Predictions of a model fitted to DFT for known or invented materials

Q: What does ML-r²SCAN give for orthorhombic LaPtSc2 (space group Cmcm)?
A: The imaginary part of the dielectric constant due to interband transitions at 0.5 eV is 60.

Task: estimate the ML-r²SCAN result for monoclinic Ca4As3S8 (space group C2/m).
Answer: elastic tensor component C11 70 GPa